Estimates, from a fitted model

# ML-estimated bulk modulus [GPa]; ML-estimated formation enthalpy [eV/at.]
Zr₅GeCN₆ | 203 -1.47
Ba₃Rb₄H₁₀ | 16.0 -0.44
Ca₃.₇₆Sr₀.₂₄IrO₆ | 130 -2.66
Rb₀.₉₉K₀.₀₁BH₄ | 13.6 -0.39
Tl₁.₆Mg₀.₄Mn₂Se₇ | 32.2 -0.51
Zr₀.₈Sc₀.₂O₁.₉₁₇₄ | 181 -3.80
NiHf₃Cr₇Al | 155 -0.18
Li₂₄Si₁₃₆ | 86 -0.07
Ca0.1Ho0.9 | 35.3 -0.05
AlNdH₆ | 61 -0.32
BiSbTeS₂ | 40.1 -0.27
Al₂.₀₁SiO₄.₈F₁.₂H₀.₄₃ | 157 -3.31
Nb15Se19 | 84 -0.96
Rh0.65Re0.35 | 304 -0.14
CrSCl | 20.0 -1.16
Tl₂Sm₃Na₃C₂O₁₀ | 65 -2.36
K13SrN8 | 22.4 -0.23
Co₄InLa | 107 -0.17
aluminum vanadate | 120 -2.80
AlO₈V₄ | 217 -2.73
BaSrSi2O6 | 77 -3.38
Ag0.85Pt0.15 (space group Fm-3m) | 129 -0.03
Nb₂Hf | 140 -0.05
Zn₂Mn₃O₈ | 173 -1.89